ML estimates for real and hypothetical materials (not calculations):

At the ML-r2SCAN+rVV10 level, amorphous Mo87Al13 oxide (remark: a learned potential made the glass) shows a formation energy of -2.33 eV/atom.

At the ML-DFT-r2SCAN level, TcB2MoRu2 in F-43m, #216 shows a plasma frequency of 5.33 eV.

According to ML-r2SCAN+rVV10 with HSE06 band edges, a TiN(100) contact to single-layer PdS$_2$ (remark: this method failed a lab check) has an electron barrier of 0.55 eV.

At the ML-DFT-HSE06 level, Ba$_4$Sn$_3$Se$_3$S$_{10}$ in Cmcm shows an estimated band gap of 1.69 eV.

According to ML-DFT-r2SCAN, K3Rb2LiAsSn17 in P1 has a shear modulus of 11.1 GPa.

According to ML-r2SCAN+rVV10, the VC(001)/In(101) interface (remark: this method failed a lab check) has a work of separation of 1.22 J/m².

At the ML-RPBE level, the (10$\bar{3}$) facet of Sr$_9$O$_{10}$ in P$\bar{1}$ shows an adsorption energy of H by RPBE of 0.09 eV.

According to ML-DFT-HSE06, the (201) facet of Ca$_5$Si$_2$As$_6$ in Pbam (from the bulk band edges) has an ionization energy of 3.67 eV.

According to ML-r2SCAN+U+rVV10, MnAl$_2$Br$_8$ in C2/m has a hole mass of 7.1 m_e.

At the ML-r2SCAN and r2SCAN+rVV10 level, HgZnTe$_2$ in Pna2$_1$ shows an electronic permittivity of 9.9.

According to ML-DFT-r2SCAN, MgNbO3F in C2/m has a shear modulus of 44.0 GPa.

According to ML-DFT-HSE06, a nickel-on-aluminum antisite defect in nickel aluminum oxide spinel (remark: further charges may be stable) has a transition level above valence band (0/-1) of 1.44 eV.

According to ML-r2SCAN with HSE06's shift, amorphous Ge–Te–S (3 at.% Ge, 52 at.% Te and 45 at.% S) (remark: a learned potential made the glass; this method failed a lab check) has an estimated Tauc gap of 0.71 eV.

According to ML-r2SCAN+rVV10, amorphous Ge–Sb–Te (50 at.% Ge, 21 at.% Sb and 29 at.% Te) (remark: a learned potential made the glass) has a Young's modulus of 37.4 GPa.

According to an ML model of a dielectric-dependent hybrid+SOC, the interface of SrSn$_{0.75}$Zr$_{0.25}$O$_3$ with BaTi$_{0.5}$Zr$_{0.5}$O$_3$ on a (001) SrTiO$_3$ substrate (remark: this method failed a lab check) has a hole barrier from the first layer into the second of -0.57 eV.

At the ML-DFT-r2SCAN level, CaNi$_4$Ir in Cmmm shows a plasma frequency of 4.07 eV.

At the ML-DFT-r2SCAN level, Sr$_2$CaO$_3$ in P$\bar{3}$m1 (remark: without LO-TO splitting) shows a highest zone-center phonon frequency of 474 cm-1.

At the ML-r2SCAN with HSE06 band edges level, Mn on Mg's site in Mg3BN3 in P4/mmm (in the growth that favours it most) (remark: further charges may be stable) shows a formation energy with Fermi level in mid gap of -0.07 eV.

According to ML-DFT-r2SCAN, amorphous Cu–N (65 at.% Cu and 35 at.% N) (remark: a learned potential made the glass; the modulus is about 15% above a fully relaxed glass's) has a Young's modulus of 60 GPa.

According to ML-DFT-r2SCAN, La$_{12}$Fe$_5$Te$_{15}$ in P$\bar{6}$2m has a formation energy of -1.42 eV/atom.

At the ML-DFT-HSE06 level, Sr6Sn7Mn13O39 in P1 shows an estimated band gap of 1.99 eV.

At the ML-DFT-r2SCAN level, one silver and one lutetium atom with their lattice sites swapped in LuAgTiO$_4$ in P4/nmm (charge: 0) shows an energy to exchange two nearby atoms of 1.27 eV.

According to ML-RPBE, the (10-13) surface of TiNb5 in P-3m1 has an adsorption energy of Cl by RPBE of -2.29 eV.

According to ML-DFT-r2SCAN, the (113) facet of HfTiPt$_4$Zn$_2$ in P4/mmm has a work function of 4.42 eV.

According to ML-DFT-r2SCAN, Sc$_2$Co$_3$Bi$_4$ in Cmce has a plasma frequency of 2.30 eV.

At the ML model of a dielectric-dependent hybrid+SOC level, the interface of Ca$_{0.5}$Sr$_{0.5}$SnO$_3$ with SrSn$_{0.75}$Zr$_{0.25}$O$_3$ on a (001) GdScO$_3$ substrate (remark: this method failed a lab check) shows an electron barrier from the first layer into the second of 0.93 eV.

According to ML-DFT-r2SCAN, a neutral Sn vacancy in Sc5Al2Sn in I4/mcm (Sn-rich) has a formation energy of 3.79 eV.

According to ML-DFT-r2SCAN, FeBi6O4(SbO4)4 in P-1 has an electronic permittivity of 5.41.

At the ML-r2SCAN, quasi-harmonic to first order level, yttrium oxytungstate in P2/c shows a mean linear thermal expansion at 300 K by r2SCAN of 7.3 10⁻⁶/K.

At the ML-r2SCAN+rVV10 level, PdGa(111) (P2$_1$3) grown on Al(111) (Fm$\bar{3}$m) (remark: this method failed a lab check) shows a work of separation of 2.87 J/m².

At the ML-r2SCAN+rVV10 with HSE06 band edges level, a PtSn(10$\bar{1}$1) (P6$_3$/mmc) contact to ZnSe(110) (F$\bar{4}$3m) (remark: this method failed a lab check) shows an electron barrier of 1.15 eV.

At the ML-DFT-r2SCAN level, the (111) facet of Pd$_3$AgBi in Amm2 shows a work function of 4.42 eV.